Output of a DFT surrogate for materials that may not exist (not calculations)

We ran ML-r2SCAN with HSE06 band edges on Hg replacing O in Ge$_{3}$O$_{4}$ (#135) (remark: further charges may be stable) and found that its transition level ε(0/+) measured from the VBM is 1.30 eV. We ran ML-DFT (r2SCAN) on Ca$_{3}$RuC$_{4}$ (#12) and found that its ħω_p is 1.21 eV. When the Zr(10$\bar{1}$0)–single-layer MoS$_{2}$ interface is calculated with ML-r2SCAN+rVV10 with HSE06 band edges (remark: this method failed a lab check), the Schottky barrier Φ$_{n}$ is 0.86 eV. We ran ML-hybrid DFT (HSE06) on C replacing N in LaY$_{2}$Si$_{4}$Ge$_{2}$N$_{11}$ (#2) (remark: further charges may be stable) and found that its transition level ε(0/+) measured from the VBM is 0.63 eV. When La$_{6}$C$_{4}$Te (#63) is calculated with ML-DFT (r2SCAN), the ħω_p is 1.11 eV. When non-crystalline Al$_{61}$Si$_{39}$ (at.%) is calculated with ML-r2SCAN+rVV10 (remark: a learned potential made the glass), the formation energy is 0.11 eV per atom. When Sr9Y2O12 (Cmmm) is calculated with ML-hybrid DFT (HSE06), the electronic dielectric constant is 3.36. We ran ML-DFT (r2SCAN) on Li$_{3}$MnO$_{3}$ (#136) (temperature: 300) and found that its average lattice thermal conductivity κ$_{L}$ at 300 K without isotope scattering (Boltzmann transport equation, r2SCAN) is 5.2 W/m-K. We ran ML-DFT (r2SCAN) on the (001) surface of TiPt3O6 (Cmmm) (from the bulk band edges) and found that its ionization energy is 5.77 eV. When CsRb2As (P21/c) is calculated with ML-r2SCAN+rVV10, the ΔH$_{f}$ is -0.46 eV per atom. We ran ML-DFT (r2SCAN) on NiB/AlGaN$_{2}$(10$\bar{1}$0) and found that its energy per unit interface area is 1.47 J/m2. When PrAlO$_{3}$(10$\bar{1}$1) (R$\bar{3}$c) covered by SrSb$_{2}$O$_{6}$(11$\bar{2}$0) (P$\bar{3}$1m) is calculated with ML-r2SCAN+rVV10 with HSE06 band edges (remark: 4f levels left out), the valence-band offset (SrSb$_{2}$O$_{6}$ minus PrAlO$_{3}$) is -0.85 eV. When Fdd2 PdF4(100) on I-4 Cu2ZnSnS4(100) is calculated with ML-r2SCAN+rVV10 with HSE06 band edges, the valence-band offset (PdF$_{4}$ minus Cu$_{2}$ZnSnS$_{4}$) is -1.37 eV. We ran ML-DFT (r2SCAN) on Hf$_{4}$GaGeSi$_{2}$ (#187) and found that its bulk modulus K is 131 GPa. We ran ML-DFT (r2SCAN) on Gd$_{12}$Nb$_{3}$SbO$_{28}$ (#12) and found that its estimated band gap E$_{g}$ is 3.31 eV. We ran ML-r2SCAN+rVV10 on MgV$_{4}$O$_{10}$ (0 1 0) (#8) and found that its ionization energy is 5.75 eV. When W(111) (Pm$\bar{3}$n)/KAs(001) (P2$_{1}$2$_{1}$2$_{1}$) is calculated with ML-r2SCAN+rVV10 with HSE06 band edges (remark: this method failed a lab check), the Schottky barrier Φ$_{n}$ is 0.64 eV. When NbFeSb(100) (F$\bar{4}$3m) covered by CuAlO$_{2}$(10$\bar{1}$0) (P6$_{3}$/mmc) is calculated with ML-r2SCAN+rVV10 with HSE06 band edges, the valence-band offset (CuAlO$_{2}$ minus NbFeSb) is -1.61 eV. When Si$_{0.82}$Y$_{0.11}$Sr$_{0.07}$O$_{1.163}$N$_{0.475}$ glass is calculated with ML-hybrid DFT (HSE06) (remark: a learned potential made the glass), the estimated E$_{gap}$ (incl. tail states) is 4.57 eV. When Ti$_{5}$Sn$_{3}$ (#62) is calculated with ML-r2SCAN, quasi-harmonic to first order, the direction-averaged linear expansion coefficient α$_{L}$(300 K) computed with the r2SCAN functional is 10.1 ppm/°C. We ran ML-DFT (r2SCAN) on Ta$_{12}$WO$_{33}$ (#5) and found that its static relative permittivity is 34.4. We ran ML-r2SCAN+D3 on Sn$_{9}$Te$_{21}$Se$_{70}$ glass (at.%) (remark: a learned potential made the glass) and found that its estimated band gap excluding tail states is 1.21 eV. When AuGaS$_{2}$ (10$\bar{1}$7) (#166) (from the bulk band edges) is calculated with ML-DFT (r2SCAN), the ionization energy is 5.85 eV. When Pt$_{3}$Si/3C-SiC(001) is calculated with ML-DFT (r2SCAN), the energy per unit interface area is 0.40 J/m2.